Estimates, from a fitted model

Each compound, then its ML-estimated thermal conductivity κ [W/m·K]
Ga2Ca5Sb6 = 1.38
Hg0.99Cd0.01S (F-43m, no. 216) = 1.38
I5LaNa2 = 0.52
SbBrO (P4/nmm, no. 129) = 1.46
LiErSe2 = 2.33
Bi18Al6Ba15P2 = 0.60
ReTl2 = 6.8
YbEu2P2 = 2.13
Na0.8Tl0.2I = 0.52
Zn2Ag3SbTe6 = 0.51
BaZrAg2S4 = 0.59
GaHfSe = 14.1
PIrSb = 16.7
Ge2.94Au0.06C0.22N3.71 = 15.9
KF0.28Br0.72 = 2.31
EuCsC2O6 = 2.73
CrSiO3 = 4.89
NiHf2P5 = 10.8
Li2TiSO6 = 2.92
KSbO2 (C2/c) = 2.05
ZnTlF3 (Pm-3m, no. 221) = 1.88
Cd0.98Zn0.02Te = 3.74
BiLiSeO (P4/nmm, no. 129) = 1.12
Ta2Tl5S4Cl9 = 0.439